{"formula": "Fe4Pd4As", "sg": "I4/mmm", "case": "(110) surface", "xc": "ML-BEEF-vdW, on RPBE's structures", "adsorption energy ΔE_H calculated with the BEEF-vdW functional [eV]": -0.29}
{"formula": "Y2Co3Hg(0001) slab", "sg": "R-3m", "xc": "an ML model of the study of adsorption in HSE06 (starting from r²SCAN's structures)", "adsorption energy E_ads of H2O calculated with the HSE06 hybrid functional [eV]": -0.81}
{"formula": "Sr2GaBi2Pd2(100) slab", "sg": "I-4m2", "xc": "ML-RPBE", "E_ads(N) from RPBE [eV]": 0.65}
{"formula": "BaSr2Pt9(02-21) slab", "sg": "R-3m", "xc": "ML-RPBE", "E_ads(H) from RPBE [eV]": -0.73}
{"formula": "MnSb2O4", "sg": "R-3", "case": "(11-20) surface", "xc": "ML-RPBE", "COOH adsorption energy using the revised PBE functional of Hammer, Hansen and Nørskov [eV]": 0.07}
{"formula": "Ir4GaAl4Si(001) slab", "sg": "Amm2", "xc": "ML-RPBE", "CO adsorption energy using the revised PBE functional of Hammer, Hansen and Nørskov [eV]": -0.54}
{"formula": "SrPtAs2O5(-111) slab", "sg": "P1", "xc": "an ML model of the study of adsorption in HSE06 (starting from r²SCAN's structures)", "adsorption energy E_ads of CO calculated with the HSE06 hybrid functional [eV]": -1.07}
{"formula": "SrSb2O6(0001) slab", "sg": "P-31m", "xc": "an ML model of the study of adsorption in HSE06+D4 (starting from r²SCAN's structures)", "HSE06+D4 adsorption energy of hydrogen [eV]": 0.87}
{"formula": "AgHoAs2(211) slab", "sg": "I-42d", "xc": "ML-RPBE", "E_ads(S) from RPBE [eV]": -0.96}
{"formula": "SiO2(001) slab", "sg": "P4_2/nmc", "xc": "an ML model of the study of adsorption in HSE06+D4 (starting from r²SCAN's structures)", "E_ads of OH (HSE06+D4) [eV]": 2.20}
{"formula": "SrSi", "sg": "Pm-3m", "case": "(110) surface", "xc": "an ML model of the study of adsorption in HSE06+D4 (starting from r²SCAN's structures)", "HSE06+D4 adsorption energy of carbon [eV]": 2.93}
{"formula": "Zn6CoO8", "sg": "Fm-3m", "case": "(111) surface", "xc": "ML-r2SCAN", "r2SCAN-calculated hydrogen adsorption energy ΔE_H [eV]": -1.91}
{"formula": "PdPt2Sn6(101) slab", "sg": "Immm", "xc": "ML-RPBE", "CH3 adsorption energy using the revised PBE functional of Hammer, Hansen and Nørskov [eV]": 0.88}
{"formula": "HfCl3(010) slab", "sg": "Fddd", "xc": "an ML model of the study of adsorption in HSE06 (starting from r²SCAN's structures)", "hydrogen adsorption energy calculated with the HSE06 hybrid functional [eV]": 0.47}
{"formula": "Ac3AlO6(010) slab", "sg": "Cmc2_1", "xc": "ML-RPBE", "E_ads(H) from RPBE [eV]": 0.58}
{"formula": "ZrV14W(001) slab", "sg": "Cmmm", "xc": "ML-r2SCAN", "r2SCAN-calculated fluorine adsorption energy ΔE_F [eV]": -2.54}